# Values estimated by a neural network for materials that may not exist

Within ML-r2SCAN meta-GGA, Cs2LuAlSi2S8 [P21] is found to have a bulk modulus of 21.8 GPa. Within ML-r2SCAN+rVV10, KTa30Co4Sb4 [P4/mmm, no. 123] is found to have a bulk modulus of 107 GPa.